Estimated by a model fitted to DFT

## BaSnF6(11-20)/SnS2(0001)
ML-predicted r²SCAN+rVV10 results
work of separation per unit area: 0.2 J/m²

## Ag(111)/TiAl3(101)
ML-predicted r²SCAN+rVV10 results
work of separation per unit area: 2.48 J/m²

## Cmcm YSi(111) on Fm-3m Th(111)
ML-predicted r²SCAN+rVV10 results
work of separation per unit area: 2.04 J/m²

## Zr(0001)/Ti3Se4(10-10)
ML-predicted r²SCAN+rVV10 results
work of separation per unit area: 2.3 J/m²

## TiTc(110)/Pd16S7(110)
ML-predicted r²SCAN+rVV10 results
work of separation per unit area: 4.06 J/m²

## P63/mmc Sm(0001) on F-43m HfPdSn(100)
ML-predicted r²SCAN+rVV10 results
remark: this method failed a lab check: work of separation
work of separation per unit area: 2.56 J/m²

## TaB2(0001)/cubic TaN(100)
ML-predicted r²SCAN+rVV10 results
work of separation per unit area: 4.02 J/m²

## Ir(001)/CaMoO4(112) interface
ML-predicted r²SCAN+rVV10 results
remark: this method failed a lab check: a work of adhesion's change between two substrates
interface separation energy: 1.09 J/m²

## Co2MnGe(111)/LaOF(101)
ML-predicted r²SCAN+rVV10 results
remark: this method failed a lab check: work of separation
work of separation per unit area: 1.65 J/m²

## TmMg(110)/GdTaO4(001)
ML-predicted r²SCAN+rVV10 results
remark: this method failed a lab check: work of separation
work of separation per unit area: 1.76 J/m²

## Ca4Sb2O(001)/BaHI(001)
ML-predicted r²SCAN+rVV10 results
work of separation per unit area: 0.44 J/m²

## BP(110)/ε-GaSe(0001)
ML-predicted r²SCAN+rVV10 results
work of separation per unit area: 0.3 J/m²

## TiN(100)/BaSnO3(110)
ML-predicted r²SCAN+rVV10 results
remark: this method failed a lab check: work of separation
work of separation per unit area: 2.28 J/m²

## Nb3Au(111)/K(111)
ML-predicted r²SCAN+rVV10 results
work of separation per unit area: 1.12 J/m²

## Ir(110)/InTe(111)
ML-predicted r²SCAN+rVV10 results
work of separation per unit area: 2.89 J/m²

## Sm2O2S(0001)/Bi4O7(010)
ML-predicted r²SCAN+rVV10 results
work of separation per unit area: 0.85 J/m²

## P-3m1 PtSe2(0001) on Fm-3m ZrN(100)
ML-predicted r²SCAN+rVV10 results
work of separation per unit area: 1.47 J/m²

## YZn(100)/ThTe(111)
ML-predicted r²SCAN+rVV10 results
work of separation per unit area: 2.15 J/m²

## Ta2C(01-11)/NbSb2(20-1)
ML-predicted r²SCAN+rVV10 results
work of separation per unit area: 2.42 J/m²

## PrB6(111)/TbPO4(110)
ML-predicted r²SCAN+rVV10 results
remark: this method failed a lab check: work of separation
work of separation per unit area: 1.17 J/m²

## R-3m KPrO2(10-14) on P42/nmc ZrO2(100)
ML-predicted r²SCAN+rVV10 results
work of separation per unit area: 1.52 J/m²

## HfW2(100)/CaMoO4(001)
ML-predicted r²SCAN+rVV10 results
remark: this method failed a lab check: work of separation
work of separation per unit area: 2.85 J/m²

## ZrS3(001)/ZnSe2(110)
ML-predicted r²SCAN+rVV10 results
work of separation per unit area: 0.26 J/m²

## Hf2Si(211)/RbYS2(0001)
ML-predicted r²SCAN+rVV10 results
remark: this method failed a lab check: work of separation
work of separation per unit area: 0.27 J/m²

## VP(10-10)/LaCuO2(01-12)
ML-predicted r²SCAN+rVV10 results
remark: this method failed a lab check: work of separation
work of separation per unit area: 1.19 J/m²

## MnPt(101)/LaSn3(100)
ML-predicted r²SCAN+rVV10 results
work of separation per unit area: 2.4 J/m²

## La2O2S(0001)/SrMg2N2(0001)
ML-predicted r²SCAN+rVV10 results
work of separation per unit area: 0.86 J/m²

## Ce(111) on MoSi2(001) (molybdenum disilicide structure)
ML-predicted r²SCAN+rVV10 results
remark: this method has passed no lab check, and failed one on pairs that react
interface separation energy: 3.24 J/m²

## LaLuO3(001)/GaSb(110)
ML-predicted r²SCAN+rVV10 results
work of separation per unit area: 1.27 J/m²

## Ta(100)/VIr3(100)
ML-predicted r²SCAN+rVV10 results
work of separation per unit area: 5.44 J/m²

## cubic TaN(100)/ScAl3(100)
ML-predicted r²SCAN+rVV10 results
work of separation per unit area: 2.21 J/m²

## LiO(0001)/rhombohedral LaAlO3(0001)
ML-predicted r²SCAN+rVV10 results
work of separation per unit area: 1.23 J/m²